Every entry in this file is a machine-learned estimate of what the listed functional would return, not a calculated or measured result. Some random noise has been added.

For interstitial Ni neighboring a missing O atom (Ni_i–v_O) in cuprous oxide (Cu2O) (Pn-3m, no. 224), the ML-estimated HSE06 binding energy of the complex (neutral defects, > 0 is attractive) is about 1.47 eV.
Evaluating the E_b for neutral pair from neutral constituents (positive means attraction) for an interstitial Al atom next to an interstitial Mn atom in zinc-blende SiGe (ordered mixed crystal) with ML-estimated HSE06 gives about 0.84 eV.
For the E_bind (positive if bound) for neutral defects of a defect pair of a tantalum-on-germanium substitution and an interstitial vanadium atom in zinc-blende SiGe (an ordered alloy), ML-estimated HSE06 yields 1.4 eV.
The ML-estimated HSE06 number for the total binding energy (neutral cluster relative to all its separate neutral parts, positive if bound) of a vacancy decorated with two Mg and two In on adjacent substitutional sites in diamond-cubic Ge (Fd-3m) is 4.3 eV.
For a S-on-O substitution next to a B-on-Sc substitution in cubic scandium oxide (Ia$\bar{3}$), we find the ML-estimated HSE06 E$_{b}$ (positive if bound) for neutral defects to be 1.57 eV.
